At the ML-r2SCAN+U and HSE06 level, Al3O4 (Cmcm) shows a refractive index anisotropy (Δn) of 0.213.
At the ML-DFT-HSE06 level, Sr2TbCu2GaO7 (Ima2) shows a refractive index anisotropy (Δn) of 0.159.
According to ML-DFT-HSE06, Th3Zn5Si2N10 (C2/c) has a refractive index anisotropy (Δn) of 0.063.
According to ML-DFT-HSE06, La2OTe2 (P21/c) has a refractive index anisotropy (Δn) of 0.135.
At the ML-r2SCAN0, of the electrons alone, at long wavelengths level, Sr2CaMoW2O12 (I41/amd) shows a refractive index anisotropy (Δn) of 0.043.
At the ML-PBE0, of the electrons alone, at long wavelengths level, ErMnO5 (I-4) shows a refractive index anisotropy (Δn) of 0.146.
At the ML-DFT-HSE06 level, ZnCu3O4 (I-42m) shows a refractive index anisotropy (Δn) of 0.085.
According to ML-DFT-HSE06, Bi7TaO16 (P1) has a refractive index anisotropy (Δn) of 0.102.
According to ML-DFT-HSE06, Lu2Nb2Ni7O16 (I212121) has a refractive index anisotropy (Δn) of 0.151.
According to ML-DFT-r2SCAN, Fr3PaF8 (I4/mmm) has a refractive index anisotropy (Δn) of 0.010.
At the ML-r2SCAN and r2SCAN+rVV10 level, Ag2CdGeS2Se2 (C2) shows a refractive index anisotropy (Δn) of 0.077.
According to ML-r2SCAN+U and HSE06, CaY8Ni3F32 (C2/m) has a refractive index anisotropy (Δn) of 0.022.
At the ML-r2SCAN0, of the electrons alone, at long wavelengths level, Zn3BeSe4 (I-42m) shows a refractive index anisotropy (Δn) of 0.005.
According to ML-DFT-HSE06, Sb2SO6 (P21212) has a refractive index anisotropy (Δn) of 0.125.
According to ML-DFT-HSE06, Sr2GeO4 (Fddd) has a refractive index anisotropy (Δn) of 0.039.
According to ML-DFT-HSE06, Al5Sb3O3 (Pmm2) has a refractive index anisotropy (Δn) of 0.308.
At the ML-DFT-HSE06 level, NaGeP (P63mc) shows a refractive index anisotropy (Δn) of 0.616.
According to ML-r2SCAN and r2SCAN+rVV10, NaBaP (P63mc) has a refractive index anisotropy (Δn) of 0.050.
According to ML-r2SCAN, of the electrons alone, at long wavelengths, MgAs2N4 (R-3) has a refractive index anisotropy (Δn) of 0.074.
According to ML-r2SCAN and HSE06, MgAsF6 (C2/m) has a refractive index anisotropy (Δn) of 0.018.
According to ML-r2SCAN, of the electrons alone, at long wavelengths, AgBi2InSe5 (P1) has a refractive index anisotropy (Δn) of 0.298.
At the ML-r2SCAN, of the electrons alone, at long wavelengths level, MgAl10O16 (R3m) shows a refractive index anisotropy (Δn) of 0.010.
According to ML-r2SCAN and r2SCAN+rVV10, NaLiCdSiSe4 (Pc) has a refractive index anisotropy (Δn) of 0.063.
At the ML-DFT-r2SCAN level, CsRbSn2H6 (Pnma) shows a refractive index anisotropy (Δn) of 0.165.
According to ML-r2SCAN+U and HSE06, In3IrO6 (R-3) has a refractive index anisotropy (Δn) of 0.049.
At the ML-DFT-r2SCAN level, NbCaRhO4 (P-1) shows a refractive index anisotropy (Δn) of 0.527.
According to ML-r2SCAN, of the electrons alone, at long wavelengths, calcium metaphosphate (C2/m) has a refractive index anisotropy (Δn) of 0.037.
According to ML-DFT-HSE06, RbHf2(PO4)3 (R-3) has a refractive index anisotropy (Δn) of 0.019.
According to ML-DFT-HSE06, Sr2Ga2GeO7 (P21) has a refractive index anisotropy (Δn) of 0.015.
According to ML-DFT-HSE06, CH3CsN2O (C2/c) has a refractive index anisotropy (Δn) of 0.099.
According to ML-DFT-HSE06, NaPr2(SeO4)2F3 (C2/c) has a refractive index anisotropy (Δn) of 0.035.
According to ML-DFT-HSE06, K3Ta2B2SbO12 (P-1) has a refractive index anisotropy (Δn) of 0.057.